Rough figures, taken from calculations and perturbed at random

Crystal, Space group, Case, Method, Remark, Result
rhombohedral LaAlO3, -, Hf occupying one Al site paired with an empty La lattice site at nearest-neighbour distance, approximate HSE06, -, binding energy with the Fermi level at the conduction band's bottom 0.91 eV
monoclinic ZrO2, -, first-neighbour pair formed by one N atom in place of a host O atom and Ca substituting for Zr, approximate HSE06, Ca_Zr–N_O(-1) has rearranged away from the named sites; the host may rearrange around Ca_Zr–N_O(-1), reaction energy gain for Ca_Zr(-2) + N_O(+1) → Ca_Zr–N_O(-1) 1.22 eV
diamond cubic Si, Fd-3m, complex of substitutional tin on the silicon sublattice and a Cu_i interstitial, approximate HSE06, -, binding energy evaluated at mid-gap -0.05 eV
HfO2, Pca21, C on O's site next to Sr on Hf's site, approximate HSE06, -, charge-conserving binding energy for C_O(+1) + Sr_Hf(-2) → C_O–Sr_Hf(-1) 0.9 eV
HfZrO4, Pc, "1NN complex of one F atom in place of a host O atom with La occupying one Zr site, an ordered alloy", approximate HSE06, -, binding energy (positive if they attract) (F_O(+1) + La_Zr(0) → F_O–La_Zr(+1)) 0.3 eV
hexagonal La2O3, P-3m1, N at a site normally held by O with the Y_La substitutional defect as its nearest neighbour, approximate HSE06, the host may rearrange around N_O–Y_La(+4); N_O(+4) may not be converged, charge-conserving binding energy for N_O(+4) + Y_La(0) → N_O–Y_La(+4) 0.35 eV
α-GaN, -, O on the N sublattice and S substituting for N on neighbouring sites, approximate HSE06, -, binding energy evaluated at the valence band's top -0.22 eV
litharge-type SnO, -, complex of K replacing a Sn atom and a Na_Sn substitution, approximate HSE06, -, binding energy for all-neutral constituents -0.68 eV
HfSiO4, I41/amd, Ti_Hf-H_i complex, approximate HSE06, -, energy released by the reaction Ti_Hf(0) + H_i(+1) → Ti_Hf–H_i(+1) 0.36 eV
"crystalline InGaZnO4, with Ga and Zn ordered in rows", -, Hf on In's site next to Sn on Ga's site, approximate HSE06, Hf_In–Sn_Ga(+2) can rearrange into a lower defect, binding energy with pair and constituents neutral -0.14 eV
α-Al2O3, -, C in place of one O atom paired with Hf at an Al site, approximate HSE06, C_O–Hf_Al(-3) has rearranged away from the named sites; the host may rearrange around C_O–Hf_Al(-3), "energy lowering upon pairing, C_O(-2) + Hf_Al(-1) → C_O–Hf_Al(-3) 0.27 eV"
α-quartz SiO2, -, nearest-neighbor pair of substitutional P on the Si sublattice and F in place of one O atom, approximate HSE06, -, binding energy (positive if they attract) (F_O(-1) + P_Si(+1) → F_O–P_Si(0)) 2.78 eV